Estimated by a model fitted to DFT

At the ML-predicted HSE06 level, the vacancy–Na complex (Va_O–Na_Zr) in monoclinic ZrO2 (space group P2_1/c) shows a binding energy of the complex ((Na_Zr-Va_O)^2- from Na_Zr^3- + Va_O^1+, positive if bound) of 1.26 eV.
According to surrogate HSE06, the La–Be complex (La_Hf–Be_Hf) in monoclinic HfO2 (space group P2_1/c) has a binding energy of the complex (Fermi energy at mid-gap, positive if bound) of 0.28 eV.